Approximate values from a learned model

crystal  space group  case  theory  antisite pair formation energy (nearby sites) [eV]
orthorhombic Ba₄Ag₄Ir₂Te₉  #55  Ag–Te antisite pair, charge: 0  ML-r²SCAN+rVV10  2.11
NbN  Fm-3m  N and Nb on each other's sites, charge: 0  ML-DFT-r2SCAN  10.56
cubic LaIr₃  #221  La–Ir antisite pair, charge: 0  ML-DFT-r2SCAN  2.94
orthorhombic Sr₂NiSb  #62  Sb–Ni antisite pair, charge: 0  ML-r²SCAN+rVV10  2.20
tetragonal Zn₂GeO₄  #122  Ge–Zn antisite pair, charge: 0  ML-DFT-r2SCAN  2.17
RbAl7O2N6  I-4m2  Al and Rb on each other's sites, charge: 0  ML-DFT-r2SCAN  7.00
triclinic Bi₃SbO₇  #1  O–Bi antisite pair, charge: 0  ML-DFT-r2SCAN  5.18
orthorhombic YCdInO₄  #74  In–Y antisite pair, charge: 0  ML-DFT-r2SCAN  -0.17
hexagonal AlGaO₃  #185  Ga–Al antisite pair, charge: 0  ML-DFT-r2SCAN  0.01
Cr5B4  Pmmn  Cr and B on each other's sites, charge: 0  ML-DFT-r2SCAN  3.47
monoclinic Ra₂CrSbO₆  #14  Cr–Sb antisite pair, charge: 0  ML-r²SCAN+U  1.13
tetragonal Zr₄MoIn₃  #123  Zr–In antisite pair, charge: 0  ML-DFT-r2SCAN  0.94
orthorhombic TaTiCuMg  #47  Ti–Cu antisite pair, charge: 0  ML-DFT-r2SCAN  0.71
hexagonal AlSb  #186  Sb–Al antisite pair, charge: 0  ML-DFT-r2SCAN  2.72
Ca2AgSbS4  Fmm2  Sb and Ca on each other's sites, charge: 0  ML-DFT-r2SCAN  0.81
tetragonal Ti₂Pd₉Rh  #123  Pd–Rh antisite pair, charge: 0  ML-DFT-r2SCAN  -0.18
TiCrC2  P63/mmc  C and Ti on each other's sites, charge: 0  ML-DFT-r2SCAN  10.44
Ba2Pt3  Pbam  Pt and Ba on each other's sites, charge: 0  ML-DFT-r2SCAN  4.39
tetragonal Ba₂SnO₄  #138  Sn–Ba antisite pair, charge: 0  ML-DFT-r2SCAN  5.10
orthorhombic AuSi₂P₃  #44  Au–Si antisite pair, charge: 0  ML-DFT-r2SCAN  1.64
hexagonal Fe₃Pt  #194  Fe–Pt antisite pair, charge: 0  ML-DFT-r2SCAN  0.45
monoclinic Al₄GeO₈  #12  Al–Ge antisite pair, charge: 0  ML-DFT-r2SCAN  0.36
orthorhombic Nb₃GaAl₈  #71  Nb–Ga antisite pair, charge: 0  ML-DFT-r2SCAN  2.19
monoclinic Ti₄Mo₂In₃C₃  #15  In–C antisite pair, charge: 0  ML-DFT-r2SCAN  4.45